# Learned estimates of DFT results for materials that may not exist (not simulated directly)

With ML-HSE06+SOC, we obtain for the In0.875Al0.0625Ga0.0625P/InxAl1−xP (x = 0.6875) interface, strained to Ge0.9Sn0.1 (001) (remark: this method failed a lab check) a ΔEv (In0.875Al0.0625Ga0.0625P relative to In0.6875Al0.3125P) of 0.15 eV.